Read every value below as a machine-learned estimate of what the stated method would give, not as a calculation or measurement. Some random noise has been added.

System: a substitutional As atom at the junction of Mo3Ge and Si(001) (remark: an idealized interface); functional: estimated r2SCAN; best-site segregation energy: about -0.8 eV.
[estimated r2SCAN] The segregation energy (negative when the best interface site is more stable than a site inside the semiconductor) for the Mo_i defect at the interface between ZrGe2 and Ge(111) (remark: an idealized interface) is about -3.1 eV.
Based on estimated HSE06, the full dissociation energy (cost of separating the cluster into a vacancy and individual dopants, all neutral) for the vacancy-dopant cluster Bi2InV in Ge is estimated at 4.48 eV.
Within estimated HSE06, the pair binding energy (neutral charge states, negative if unbound) for the Zr adatom and Cl occupying one Se site side by side in monolayer MoSe2 comes to about 3.0 eV.
According to estimated HSE06, the trap binding energy (last interstitial only, all species neutral, positive if trapped) for the C2V cluster in Si (Fd-3m) after capturing an interstitial S atom equals 4.9 eV.
With the estimated r2SCAN functional, the relaxed work of separation (cost per unit area of detaching the film, with the impurity on the more favourable face) for the TiN(001)/CrB-type VB(111) interface after the addition of H at a dose of 4.8e14 cm^-2 (remark: not checked against measurements) works out to 0.7 J/m2.
At the estimated r2SCAN level, the dopant segregation energy (best interface site relative to the semiconductor interior, negative if the interface is preferred) for the Cu interstitial at the junction of amorphous Ba0.8La0.2O1.1 and Si(001) (remark: an idealized interface; a learned potential made the glass) is about 0.0 eV.
